{"compound": "monoclinic MgNb2O3(PO4)2", "space_group": "C2/c, #15", "system": "T/K = 300", "method": "ML-r2SCAN", "isotopically pure lattice thermal conductivity [W/(m K)]": 3.9}